{"formula": "Y2SeO6", "sg": "P321", "xc": "ML-r2SCAN", "ΔEf [eV atom⁻¹]": -2.5}
{"formula": "strontium hafnium tin sulfide SrHfSnS5", "sg": "C2/c", "xc": "ML-r2SCAN", "ΔEf [eV atom⁻¹]": -1.5}
{"formula": "MgPtAl", "sg": "P63/mmc", "xc": "ML-r2SCAN", "ΔEf [eV atom⁻¹]": -0.9}
{"formula": "yttrium cobalt arsenide Y5Co5As", "sg": "Cmcm", "xc": "ML-r2SCAN", "ΔEf [eV atom⁻¹]": -0.4}
{"formula": "LaPrHf2Zr2F22", "sg": "P1", "xc": "ML-r2SCAN", "ΔEf [eV atom⁻¹]": -3.9}
{"formula": "Li2NiIr2Zn intermetallic", "sg": "Cm", "xc": "ML-r2SCAN", "ΔEf [eV atom⁻¹]": -0.2}
{"formula": "lithium titanium zinc nitride LiTi3Zn2N", "sg": "P21/m", "xc": "ML-r2SCAN", "ΔEf [eV atom⁻¹]": -0.7}
{"formula": "cobalt titanium tantalum oxide CoTiTa2O8", "sg": "Immm", "xc": "ML-r²SCAN+U", "ΔEf [eV atom⁻¹]": -2.9}
{"formula": "BiCuO", "sg": "R-3m", "xc": "ML-r2SCAN", "ΔEf [eV atom⁻¹]": -0.5}
{"formula": "RhPd4Fe5 intermetallic", "sg": "P-1", "xc": "ML-r2SCAN", "ΔEf [eV atom⁻¹]": -0.1}
{"formula": "TaCuP3H3F20", "sg": "P21/c", "xc": "ML-r²SCAN+rVV10", "ΔEf [eV atom⁻¹]": -2.6}
{"formula": "cesium yttrium copper oxide CsY2CuO4", "sg": "P-3m1", "xc": "ML-r²SCAN+U", "ΔEf [eV atom⁻¹]": -2.8}
{"formula": "Ba9LaY2Al9Pd3S36", "sg": "Pbam", "xc": "ML-r2SCAN", "ΔEf [eV atom⁻¹]": -1.6}
{"formula": "Ca2Mg17 intermetallic", "sg": "R-3m", "xc": "ML-r2SCAN", "ΔEf [eV atom⁻¹]": 0.0}
{"formula": "Sn2TeSe4", "sg": "P31m", "xc": "ML-r2SCAN", "ΔEf [eV atom⁻¹]": -0.3}
{"formula": "hafnium arsenide Hf3As2", "sg": "P2/m", "xc": "ML-r2SCAN", "ΔEf [eV atom⁻¹]": -1.0}
{"formula": "Ra2La2Mn3NiO10", "sg": "R-3m", "xc": "ML-HSE06", "ΔEf [eV atom⁻¹]": -2.5}
{"formula": "rubidium tantalum antimonide Rb2Ta3Sb6", "sg": "Cmc21", "xc": "ML-r2SCAN", "ΔEf [eV atom⁻¹]": -0.3}
{"formula": "C8H7KS2", "sg": "P21/c", "xc": "ML-r²SCAN+rVV10", "ΔEf [eV atom⁻¹]": -0.1}
{"formula": "Mg2TiO2(BO3)", "sg": "P-31m", "xc": "ML-r2SCAN", "ΔEf [eV atom⁻¹]": -3.0}
{"formula": "Sr4La2Al6Pd6W3", "sg": "P21/m", "xc": "ML-r2SCAN", "ΔEf [eV atom⁻¹]": -0.5}
{"formula": "magnesium cadmium sulfide MgCdS2", "sg": "P1", "xc": "ML-HSE06", "ΔEf [eV atom⁻¹]": -1.2}
{"formula": "potassium nickel oxide K2Ni3O5", "sg": "P21212", "xc": "ML-r²SCAN+U+rVV10", "ΔEf [eV atom⁻¹]": -1.2}
{"formula": "Cu24Ti4Mo3ReSe32", "sg": "I-42m", "xc": "ML-r2SCAN", "ΔEf [eV atom⁻¹]": -0.5}